A phosphorus vacancy (V_{P}) in Ca6AlP5 in P63/mcm was studied in ML-DD-RSH-CAM (remark: further charges may be stable), where its transition level above valence band (+1/0) equals 1.61 eV.
A native oxygen interstitial (O_{i}) in SrSb2O6 in P42/mnm was studied in ML-r2SCAN with HSE06 band edges (remark: further charges may be stable), where its transition level above valence band (+1/0) equals 1.13 eV.
A cerium dopant on a titanium site (Ce_{Ti}) in BaTiF6 in R-3m was studied in ML-DD-RSH-CAM (remark: further charges may be stable), where its transition level above valence band (+1/0) equals 3.05 eV.
Interstitial H in CsPbAsO4 in P-1 was studied in ML-HSE (remark: further charges may be stable), where its transition level above valence band (+1/0) equals 3.22 eV.
An oxygen dopant on a bismuth site (O_{Bi}) in RbBaBi in P4/nmm was studied in ML-HSE (remark: further charges may be stable), where its transition level above valence band (+1/0) equals 0.86 eV.
A manganese dopant on a tin site (Mn_{Sn}) in Mg2SnGeP4 in I-4 was studied in ML-r2SCAN with HSE06 band edges (remark: further charges may be stable), where its transition level above valence band (+1/0) equals 0.35 eV.
S on Cd's site in Cd4S3Se in R3m was studied in ML-r2SCAN+rVV10 with HSE06 band edges (remark: further charges may be stable), where its transition level above valence band (+1/0) equals 0.46 eV.
Within ML-r2SCAN+rVV10 with HSE06 band edges, Sm on Ag's site in AgCuAl2Se4 in I-42m (remark: further charges may be stable; 4f levels left out) is found to have a transition level above valence band (+1/0) of 1.51 eV.
A nitrogen dopant on a selenium site (N_{Se}) in Zn4(P2Se6)3 in C2/m was studied in ML-HSE (remark: further charges may be stable), where its transition level above valence band (+1/0) equals 0.17 eV.
A sulfur-on-mercury antisite defect (S_{Hg}) in Mg2HgS3 in Cc was studied in ML-r2SCAN+rVV10 with HSE06 band edges (remark: further charges may be stable), where its transition level above valence band (+1/0) equals 0.95 eV.
A manganese dopant on an antimony site (Mn_{Sb}) in SbPO4 in P21/m was studied in ML-DD-RSH-CAM (remark: further charges may be stable), where its transition level above valence band (+1/0) equals 0.83 eV.
Within ML-r2SCAN with HSE06 band edges, a vanadium dopant on a titanium site in K2TiO3 in Cmcm (remark: further charges may be stable) is found to have a transition level above valence band (+1/0) of 3.10 eV.
A chlorine dopant on an oxygen site (Cl_{O}) in Cs2ZrO3 in Cmcm was studied in ML-r2SCAN with HSE06 band edges (remark: further charges may be stable), where its transition level above valence band (+1/0) equals 4.44 eV.
A native rubidium interstitial (Rb_{i}) in RbInS2 in R-3m was studied in ML-DD-RSH-CAM (remark: further charges may be stable), where its transition level above valence band (+1/0) equals 3.36 eV.
Within ML-HSE, Co on Zn's site in Mg2Ti2Zn3Ge3Sb10 in Cc (remark: further charges may be stable) is found to have a transition level above valence band (+1/0) of 0.01 eV.
Interstitial N in AlGaN2 in Cc was studied in ML-r2SCAN with HSE06 band edges (remark: further charges may be stable), where its transition level above valence band (+1/0) equals 2.16 eV.